Estimated by a model fitted to DFT

{"compound": "film of rhombohedral Ga2O3(0001) on trigonal BaMg2P2(0001)", "method": "ML-predicted r2SCAN+rVV10", "interface separation energy [J/m2]": 1.76}
{"compound": "film of full-Heusler Co2FeAl(100) on antiferroelectric PbZrO3(001)", "method": "ML-predicted r2SCAN+rVV10", "remark": "this method failed a lab check: work of separation", "interface separation energy [J/m2]": 2.81}